Estimates, from a fitted model

ML-estimated enthalpy of formation ΔH_f [eV/atom]:
SnCe = -0.82
RuSn = -0.19
Ti5Pd3 = -0.45
AgCo0.8Zn0.2O2.058 = -0.92
InHoO3 = -2.93
SnFeCrTa2O10 = -2.50
AgZn3S4 = -0.80
Li3Nd6O23Ta5 = -3.36
AuCu3Se2 (I4132) = -0.17
CaTe6O13 (R-3) = -1.37
KIn5FeS9 = -0.82
CuMgF4 = -2.86
BiS0.11Se0.89I = -0.36
Ag1.98Cu0.02CrO4 = -1.08
TlPO3 = -2.00
SbPd2 = -0.50
Ba2SeBr2 = -2.49
Mn2Yb = -0.10
Ag5TlS3 = -0.18
PbB3 = 0.17
Al2K3P3S12 (P21/c) = -1.00
Na2As3 = -0.36
Sr3Cd = -0.15
CuPH3O5 = -1.55